Surrogate-model predictions

ML-estimated HSE06 run on HfZrO4 (space group Pc), complex of one Co atom in an interstitial position and one Cu atom in an interstitial position at nearest-neighbour separation, an ordered alloy (remark: shallow levels aren't counted) finished: transition level above valence band (-1/-2) = 4.98 eV